Machine-learning estimates, not calculations

R-3c Ni3C(10-14) on F-43m InSb(110) by ML-estimated r²SCAN+rVV10 (remark: this method failed a lab check: work of separation) -> W_sep 2.92 J m⁻²